Surrogate-model predictions (not first-principles results):

- SrBe2N2 [I4/mcm, tetragonal], neutral N-site vacancy (V_N), N-rich regime: ML-r²SCAN E_form 4.8 eV
- amorphous Sn51Hf19Ga16Si14 oxide: ML-r²SCAN with HSE06's shift (remark: a learned potential made the glass; this method failed a lab check) estimated Tauc gap energy ET 3.2 eV
- amorphous phosphorus tantalum oxynitride (P0.67Ta0.33O0.837N1.109): ML-r²SCAN with HSE06's shift (remark: a learned potential made the glass; this method failed a lab check) estimated Tauc gap energy ET 3.4 eV
- LiMgP [F-43m, cubic], (210) slab: ML-r²SCAN ionization energy 4.3 eV
- amorphous Se0.67Ge0.17S0.16: ML-r²SCAN with HSE06's shift (remark: a learned potential made the glass; this method failed a lab check) estimated Tauc gap energy ET 1.8 eV
- MgInZn4 [R3m]: ML-r²SCAN ħω_p 7.6 eV
- MgHgCd2S4 [I-42m, tetragonal], Al-on-Mg substitution (Al_Mg), at the chemical potential limit most favorable to the defect: ML-r²SCAN+rVV10 with HSE06 band edges (remark: further charges may be stable) E_form (EF at midgap) -0.4 eV
- SrScGe [I4/mmm, tetragonal], paired Sr-on-Sc and Sc-on-Sr antisites, charge: 0: ML-r²SCAN energy required to interchange two atoms on nearby lattice sites 1.7 eV